Neural-network predictions for materials that may not exist:

Formula	Theory	Density [g/cm^3]
a-Sr-Ge-O-N (cation ratio Sr:Ge = 65:35, N/(N+O) = 0.17)	an ML model of a learned potential	4.31
a-As–Se (6 at.% As and 94 at.% Se)	an ML model of a learned potential	4.07
a-Sb–Te–Se (34 at.% Sb, 23 at.% Te and 43 at.% Se)	an ML model of a learned potential	5.44
a-Ti-Ta-Sc-O-N (cation ratio Ti:Ta:Sc = 69:24:7, N/(N+O) = 0.4)	an ML model of a learned potential	5.42
a-Si–Sb–Se (7 at.% Si, 23 at.% Sb and 70 at.% Se)	an ML model of a learned potential	4.65
amorphous As90Sc10 oxide	an ML model of a learned potential	3.52
a-GeMgTiOx (Ge:Mg:Ti = 73:18:9)	an ML model of a learned potential	3.45
a-LaAlTeOx (La:Al:Te = 44:39:17)	an ML model of a learned potential	4.92
amorphous Si47Y36Al9Ti8 oxynitride with 12% N	an ML model of a learned potential	3.64
a-SiAlTaOx (Si:Al:Ta = 73:19:8)	an ML model of a learned potential	2.65
a-Sb–Te (49 at.% Sb and 51 at.% Te)	an ML model of a learned potential	6.04
a-SiAlScOx (Si:Al:Sc = 52:38:10)	an ML model of a learned potential	2.53